single-layer Bi2Te3 in contact with Cd (10-10) by ML-r2SCAN+rVV10 with HSE06 band edges (remark: this method failed a lab check) → ΦBn -0.74 eV
Ni8AlB2 (C2/m, #12), (101)-oriented surface by ML-r2SCAN → surface energy γ 2.37 J/m^2
Pt (111) contact to Sb2Se3 (100) by ML-r2SCAN+rVV10 with HSE06 band edges (remark: this method failed a lab check) → ΦBn 0.77 eV
Sm3PO3 (C2/m, #12) by ML-r2SCAN → electron effective mass 1.54 mₑ